Estimates for ideal, clean interfaces

{"formula": "CuSe2 (001) [Pnnm]/V5Si3 (110) [I4/mcm] stack", "xc": "estimated r2SCAN+rVV10", "work of separation [J/m²]": 3.53}
{"formula": "LaAlO3 (110) [Pm-3m]/Ba3MgNb2O9 (01-11) [P-3m1] stack", "xc": "estimated r2SCAN+rVV10", "work of separation [J/m²]": 1.22}
{"formula": "DyH2 (110) [Fm-3m]/SnO (001) [P4/nmm] stack", "xc": "estimated r2SCAN+rVV10", "remark": "this method failed a lab check: work of separation", "work of separation [J/m²]": 0.53}
{"formula": "SnF3 (100) [Fm-3m]/NiO (100) [Fm-3m] stack", "xc": "estimated r2SCAN+rVV10", "work of separation [J/m²]": 0.85}
{"formula": "P6/mmm LaGa2(0001) on Fm-3m SnTe(100)", "xc": "estimated r2SCAN+rVV10", "remark": "this method failed a lab check: work of separation", "work of separation [J/m²]": 1.73}
{"formula": "Fd-3m ZrMo2(111) on P63/mmc MoS2(0001)", "xc": "estimated r2SCAN+rVV10", "remark": "this method failed a lab check: work of separation", "work of separation [J/m²]": 2.3}
{"formula": "In (001) [I4/mmm]/BaMg2Bi2 (10-11) [P-3m1] stack", "xc": "estimated r2SCAN+rVV10", "remark": "this method failed a lab check: work of separation", "work of separation [J/m²]": 0.64}
{"formula": "Pnma Mg2SiO4(100) on P-3m1 Sm2O2S(01-11)", "xc": "estimated r2SCAN+rVV10", "work of separation [J/m²]": 1.02}
{"formula": "Pb(111) on TiSi(110) (FeB structure)", "xc": "estimated r2SCAN+rVV10", "remark": "this method has passed no lab check, and failed one on pairs that react", "work of separation [J/m²]": 1.31}
{"formula": "P6/mmm TaB2(10-12) on Pm-3m KMgF3(100)", "xc": "estimated r2SCAN+rVV10", "remark": "this method failed a lab check: work of separation", "work of separation [J/m²]": 1.06}
{"formula": "Fd-3m MgSc2S4(110) on Fm-3m SrO(100)", "xc": "estimated r2SCAN+rVV10", "work of separation [J/m²]": 0.85}
{"formula": "TaB (001) [Cmcm]/La2O3 (01-11) [P-3m1] stack", "xc": "estimated r2SCAN+rVV10", "remark": "this method failed a lab check: work of separation", "work of separation [J/m²]": 1.94}
{"formula": "Fm-3m LiBr(110) on Pnma Ca3AsN(100)", "xc": "estimated r2SCAN+rVV10", "work of separation [J/m²]": 0.7}
{"formula": "BaNb4O6 (001) [P4/mmm]/Ca4Sb2O (001) [I4/mmm] stack", "xc": "estimated r2SCAN+rVV10", "remark": "this method failed a lab check: work of separation", "work of separation [J/m²]": 0.93}
{"formula": "I4/mmm TiAl3(101) on P63/mmc LiO(10-10)", "xc": "estimated r2SCAN+rVV10", "remark": "this method failed a lab check: work of separation", "work of separation [J/m²]": 2.86}
{"formula": "Pnma CuSbS2(001) on Fddd RuGa2(010)", "xc": "estimated r2SCAN+rVV10", "work of separation [J/m²]": 1.36}
{"formula": "Fe (100) [Im-3m]/SnO2 (101) [P42/mnm] stack", "xc": "estimated r2SCAN+rVV10", "remark": "this method failed a lab check: work of separation", "work of separation [J/m²]": 2.61}
{"formula": "Ir (110) [Fm-3m]/Si3N4 (10-10) [P31c] stack", "xc": "estimated r2SCAN+rVV10", "remark": "this method failed a lab check: work of separation", "work of separation [J/m²]": 2.9}
{"formula": "6H SiC (0001)A/RbAlF4 (100) [P4/mbm] stack", "xc": "estimated r2SCAN+rVV10", "work of separation [J/m²]": 1.05}
{"formula": "MoB2 (10-14) [R-3m]/CoB (001) [Pnma] stack", "xc": "estimated r2SCAN+rVV10", "work of separation [J/m²]": 4.38}
{"formula": "P-6m2 TaN(10-10) on P4/mmm TiAlN2(001) [rock salt (100)]", "xc": "estimated r2SCAN+rVV10", "work of separation [J/m²]": 4.14}
{"formula": "Nb2Se (100) [C2/m]/BaZnF4 (010) [Cmc21] stack", "xc": "estimated r2SCAN+rVV10", "remark": "this method failed a lab check: work of separation", "work of separation [J/m²]": 0.51}
{"formula": "NbB (111) [Cmcm]/MoGe2 (001) [Pnma] stack", "xc": "estimated r2SCAN+rVV10", "work of separation [J/m²]": 3.72}
{"formula": "MoSi2 (001) [I4/mmm]/LaCuOSe (101) [P4/nmm] stack", "xc": "estimated r2SCAN+rVV10", "remark": "this method failed a lab check: work of separation", "work of separation [J/m²]": 1.4}